# Output of a DFT surrogate (not calculations)

ML-r2SCAN on a learned potential's paths run on rhombohedral Sr3Mg2Rh20O20 (space group R3m), Vac_{O} migration, path: the easiest finished: activation barrier for hopping = 1.82 eV